Surrogate-model predictions for known or invented materials (not simulated directly):

According to ML-r²SCAN, MgPdTeO6 (P-31c) has an electron band mass of 2.71 m_e.

According to ML-r²SCAN with hybrid band edges, amorphous Si0.9Nb0.1O2.05 on monolayer WS2 (remark: a learned potential made the glass; this method failed a lab check) has a conduction band offset (insulator relative to the semiconductor) of 1.86 eV.

At the ML-r²SCAN+rVV10 level, monoclinic SrNb2O6(010) on half-Heusler DyNiSb(110), fit 2 (remark: this method failed a lab check) shows a work per unit area to separate the interface into two free surfaces of 1.28 J/m².

According to ML-r²SCAN, Be4SiN4 (Pmm2) has a Tr(κL)/3 of the isotopically pure material at 300 K (BTE, r2SCAN functional) of 66 W m-1 K-1.

At the ML-r²SCAN level, amorphous Ge34Te32As34 (remark: a learned potential made the glass) shows a static dielectric constant of 22.5.

At the ML-r²SCAN level, the (221) surface of LiYW2O8 (C2/c) (from the bulk band edges) shows an ionisation energy of 8.08 eV.

At the ML-HSE level, C13H11Br2NO (P-1) shows a predicted bandgap energy of 3.73 eV.

At the ML-GGA-PBEsol level, BaFeIn2 (Cmcm) shows a heat of formation of -0.12 eV per atom.

At the ML-r²SCAN level, CsRuNi2As3 (P2_1/m) shows a heat of formation of -0.43 eV per atom.

According to ML-r²SCAN, Li2BeTiO4 (Pc) has a Tr(κL)/3 of the isotopically pure material at 300 K (BTE, r2SCAN functional) of 17.9 W m-1 K-1.

According to ML-r²SCAN with HSE06 band edges, a Li atom occupying a Zn lattice site in ordered Mg0.125Zn0.875O (P3m1) (growth conditions most conducive to defect formation) (remark: further charges may be stable) has a formation energy with the Fermi level at midgap of 0.76 eV.

According to ML-r²SCAN+rVV10, the (130) surface of Zn5Ga2Te8 (C2) has a γ_surf of 0.49 J/m².

At the ML-r²SCAN with hybrid band edges level, the a-Hf0.6Nb0.4O2.2/Ge heterojunction (remark: a learned potential made the glass; this method failed a lab check) shows a conduction band offset (insulator relative to the semiconductor) of 1.68 eV.

According to ML-r²SCAN+rVV10, (Al2O3)0.439(SrO)0.561 glass (remark: a learned potential made the glass) has a density of 3.61 g/cm³.

At the ML-r²SCAN with HSE06 band edges level, interstitial Nb in ScNbO4 (P2/c) (remark: further charges may be stable) shows a (+/0) CTL above the VBM of 4.01 eV.

At the ML-HSE06 + SOC level, a SiGe (Ge fraction 0.8125)/SiSn (Sn fraction 0.03125) heterostructure, pseudomorphic on Si(110) (remark: this method failed a lab check) shows a conduction band offset ΔEc (positive if lower in the first layer) of -0.14 eV.

According to ML-r²SCAN+rVV10, CsAmS2 (R-3m) has a heat of formation of -1.86 eV per atom.

According to ML-r²SCAN, Zr5Zn2In2Ni2Rh5 (P4mm) has a predicted bandgap energy of 0.00 eV.

According to ML-HSE, a P atom occupying a S lattice site in GeS2 (Ibam) (remark: further charges may be stable) has a (+/0) CTL above the VBM of 0.93 eV.

According to ML-r²SCAN, Al2TePd2Pt2S (Fm-3m) has a shear modulus μ of 18.9 GPa.

According to ML-r²SCAN+rVV10, the (111) surface of RbLiCdTe2 (I-4m2) has an ionisation energy of 4.47 eV.

According to ML-r²SCAN+rVV10 with HSE06 band edges, C2/m NbAs2(001) on F-43m AlP(110) (remark: this method failed a lab check) has an n-type Schottky barrier height of 0.85 eV.

According to ML-HSE, Sn17S83 glass (at.%) (remark: a learned potential made the glass) has a predicted band gap Eg excluding band-tail states of 2.27 eV.

According to ML-r²SCAN, the (0001) surface of MgNb3S6 (P63/mcm) has a workfunction of 3.71 eV.